Q: What does ML-r²SCAN give for orthorhombic intermetallic Ru3AgCd2 in Cmmm (remark: probably metallic, and in good metals electrons carry most of the heat)?
A: The κ_L,min is 0.786 W/m-K.

Task: estimate the ML-r²SCAN result for tetragonal NiSi3P4 in I-42m.
Answer: κ_L,min 1.43 W/m-K

Q: What does ML-r²SCAN give for tetragonal intermetallic Dy2Ga2Pb in P4/mbm (remark: probably metallic, and in good metals electrons carry most of the heat)?
A: The κ_L,min is 0.533 W/m-K.

Q: What does ML-r²SCAN give for Pd9AgEu2 in P4/mmm (remark: probably metallic, and in good metals electrons carry most of the heat)?
A: The κ_L,min is 0.643 W/m-K.

Q: What does ML-r²SCAN give for orthorhombic intermetallic YAl5Pd2 in Immm (remark: probably metallic, and in good metals electrons carry most of the heat)?
A: The κ_L,min is 0.97 W/m-K.

Q: What does ML-r²SCAN give for BeCrN2 in P63/mmc?
A: The κ_L,min is 3.10 W/m-K.

Task: estimate the ML-r²SCAN result for tetragonal intermetallic WV5Cu2 in I4/mmm (remark: probably metallic, and in good metals electrons carry most of the heat).
Answer: κ_L,min 1.14 W/m-K

Q: What does ML-r²SCAN give for rhombohedral ordered PdIn0.75Ga0.25 in R3 (remark: probably metallic, and in good metals electrons carry most of the heat)?
A: The κ_L,min is 0.683 W/m-K.